Output of a DFT surrogate for possibly hypothetical materials:

Calculations on the (10-14) surface of Sc5BaRe3 [R-3] with ML-r²SCAN yield a H2O adsorption energy (r2SCAN) of -0.9 eV.
Calculations on a (010)-oriented surface of V6Ge5 [Ibam] with ML-r²SCAN yield a H adsorption energy (r2SCAN) of -0.8 eV.
With an ML model of the study of adsorption in HSE06+D4 (starting from r²SCAN's structures), we obtain for a (102)-oriented surface of DyNi2P2 [I4/mmm] an adsorption energy E_ads of CO calculated using HSE06 with the D4 dispersion correction of -1.3 eV.
Calculations on a (100)-oriented surface of Mg2PdGa2 [C2/m] with ML-r²SCAN yield a CH3 adsorption energy (r2SCAN) of 0.5 eV.
With an ML model of the study of adsorption in HSE06+D4 (starting from r²SCAN's structures), we obtain for a (10-10)-oriented surface of Zr6Si [P3_1] an adsorption energy E_ads of CO calculated using HSE06 with the D4 dispersion correction of -3.6 eV.
Calculations on a (211)-oriented surface of CuSn8Pt3 [I4/mcm] with an ML model of the study of adsorption in HSE06 (starting from r²SCAN's structures) yield a HSE06 ΔE_ads(H) of 0.1 eV.
Calculations on the (203) surface of Pt2Sc [Pnma] with an ML model of the study of adsorption in HSE06 (starting from r²SCAN's structures) yield a HSE06 ΔE_ads(S) of -2.0 eV.
With ML-BEEF-vdW, on RPBE's structures, we obtain for a (130)-oriented surface of Li3Ag5 [Cmmm] a BEEF-vdW hydrogen adsorption energy E_ads of -0.1 eV.
With ML-RPBE, we obtain for a (107)-oriented surface of Rb2AgAu2 [Immm] a RPBE ΔE_ads(*C) of 4.3 eV.
Calculations on a (100)-oriented surface of Sc3ZrPt4 [I4/mmm] with an ML model of the study of adsorption in HSE06+D4 (starting from r²SCAN+rVV10's structures) yield an adsorption energy E_ads of CO calculated using HSE06 with the D4 dispersion correction of -1.7 eV.
With an ML model of the study of adsorption in HSE06+D4 (starting from r²SCAN's structures), we obtain for a (010)-oriented surface of ZnAl2SiN4 [Cmc2_1] an adsorption energy ΔE_H calculated with HSE06+D4 of -0.3 eV.
With ML-BEEF-vdW, on RPBE's structures, we obtain for the (11-21) surface of YGaAl [P-62m] a BEEF-vdW adsorption energy of COOH of -1.7 eV.
With ML-r²SCAN, we obtain for the (102) surface of Sc6ZnSi6Ir [Fmm2] a H adsorption energy (r2SCAN) of -0.9 eV.
Calculations on a (0001)-oriented surface of Ti3GaC2 MAX phase with ML-RPBE yield a RPBE ΔE_ads(*H) of -1.2 eV.
With ML-RPBE, we obtain for a (100)-oriented surface of Y2TiPd9 [P4/mmm] a CO adsorption energy using the revised PBE functional of Hammer, Hansen and Nørskov of -1.5 eV.
With ML-r²SCAN, we obtain for a (110)-oriented surface of Ti19VSnSbP8 [P4/mmm] an O adsorption energy (r2SCAN) of -3.4 eV.